Estimated by a model fitted to DFT

ML-r²SCAN+rVV10 predicts that P6/mmm LaZn5(10-10) on Fm-3m GdSb(100) has a work of separation of 1.63 J/m².

ML-r²SCAN+rVV10 predicts that Im-3m Fe(110) on P63/mmc Zr2N2S(0001) (remark: this method failed a lab check: work of separation) has a work of separation of 3.05 J/m².